ML-r2SCAN+U and HSE06 predicts that rhombohedral CoO₄S (space group No. 166) has a high-frequency dielectric constant ε∞ of 2.9.
ML-r2SCANh predicts that monoclinic B₂K₃O₅S₂Ta (space group No. 13) has a high-frequency dielectric constant ε∞ of 3.0.
ML-hybrid DFT (HSE06) gives monoclinic Bi₂MnO₆Sc (space group No. 15) a high-frequency dielectric constant ε∞ of 5.5.
ML-hybrid DFT (HSE06) gives monoclinic F₁₅H₃Mg₄Ni₅O₃ (space group No. 15) a high-frequency dielectric constant ε∞ of 2.3.
ML-DFT (r2SCAN) gives triclinic FeLi₁₁Mo₆O₂₄ (space group No. 1) an electronic contribution to the dielectric constant from r2SCAN of 3.5.
ML-r2SCAN+U and HSE06 predicts that monoclinic BiCdO₅P (space group No. 14) has a high-frequency dielectric constant ε∞ of 3.7.
ML-hybrid DFT (HSE06) predicts that triclinic Cr₂Mg₄NbO₁₂V (space group No. 1) has a high-frequency dielectric constant ε∞ of 4.9.
ML-r2SCAN+U and HSE06 gives orthorhombic Bi₂Ca₂O₅ (space group No. 62) a high-frequency dielectric constant ε∞ of 4.1.
ML-DFT (r2SCAN) predicts that trigonal Na₂O₇Te₂Zr₂ (space group No. 164) has a high-frequency dielectric constant ε∞ of 4.4.
ML-r2SCANh predicts that orthorhombic B₂N₂O₃SiSr (space group No. 19) has a high-frequency dielectric constant ε∞ of 3.0.
ML-DFT (r2SCAN) predicts that triclinic ClFORa₂ (space group No. 2) has a high-frequency dielectric constant ε∞ of 3.0.
ML-DFT (r2SCAN) predicts that tetragonal InKTe₂ (space group No. 140) has an electronic contribution to the dielectric constant from r2SCAN of 6.7.
ML-r2SCAN and r2SCAN+rVV10 predicts that orthorhombic CuPRb₂ (space group No. 62) has a high-frequency dielectric constant ε∞ of 5.5.
ML-hybrid DFT (HSE06) predicts that Ge14H24Cl12MnN8Nb6 (space group Fm-3m) has a high-frequency dielectric constant ε∞ of 5.4.
ML-DFT (r2SCAN) predicts that trigonal Ge₃Na₃O₁₄Si₂Ta (space group No. 150) has an electronic contribution to the dielectric constant from r2SCAN of 3.0.
ML-r2SCAN and r2SCAN+rVV10 predicts that monoclinic Cs₂I₄O₂U (space group No. 12) has a high-frequency dielectric constant ε∞ of 3.6.
ML-r2SCAN and r2SCAN+rVV10 gives tetragonal BaLi₂Te₂ (space group No. 141) a high-frequency dielectric constant ε∞ of 5.1.
ML-DFT (r2SCAN) gives orthorhombic CrGaHg₂S₄Te (space group No. 54) an electronic contribution to the dielectric constant from r2SCAN of 9.
ML-hybrid DFT (HSE06) predicts that Ba3FeNb2O9 (space group C2/m) has a high-frequency dielectric constant ε∞ of 4.8.
ML-hybrid DFT (HSE06) predicts that monoclinic Ca₂FeO₆Ta (space group No. 14) has a high-frequency dielectric constant ε∞ of 4.5.
ML-r2SCANh gives rhombohedral CaO₅Sr₄ (space group No. 166) a high-frequency dielectric constant ε∞ of 3.4.
ML-hybrid DFT (HSE06) predicts that monoclinic O₄TaTm (space group No. 15) has a high-frequency dielectric constant ε∞ of 4.1.
ML-PBE0 gives tetragonal KO₂ (space group No. 139) a high-frequency dielectric constant ε∞ of 2.1.
ML-r2SCAN+U+rVV10 and HSE06 predicts that tetragonal Mn(VO)₂(PO₄)₂·4H₂O (space group No. 87) has a high-frequency dielectric constant ε∞ of 2.9.